Estimates, from a fitted model

ML-estimated refractive index:
CuKBr$_{3}$ is 1.9
AgBaBrO$_{3}$ is 1.9
BaPrB5O10 is 1.7
Mn$_{2}$CeRb$_{5}$Cl$_{12}$O$_{24}$ is 1.7
BaMnZr2O6 is 2.1
Nb$_{0.8}$Ta$_{0.2}$YO$_{4}$ is 2.1
Ta$_{7}$TbO$_{19}$ is 2.2
TlBr3 is 2.2